A fitted model's guesses for possibly hypothetical materials.

ML-HSE06+SOC gives the Zn0.4375Cd0.125Mg0.4375S0.125Se0.8125Te0.0625/InP interface, pseudomorphic on InP(110) (remark: this method failed a lab check) a hole barrier from the first layer into the second of -0.68 eV.